Estimates for ideal, clean interfaces

Within ML-predicted r2SCAN+rVV10, Sn2S3(101) covered by cubic ZnS(110) is found to have a separation work of 0.29 J/m^2.
TbVO4(110) covered by Ba2HfS4(001) was studied in ML-predicted r2SCAN+rVV10, where its separation work equals 0.61 J/m^2.
AlP(110) covered by YGe3(010) was studied in ML-predicted r2SCAN+rVV10 (remark: this method failed a lab check: work of separation), where its separation work equals 1.58 J/m^2.
Within ML-predicted r2SCAN+rVV10, ThNiSn(110) covered by Cu(111) (remark: this method failed a lab check: work of separation) is found to have a separation work of 2.54 J/m^2.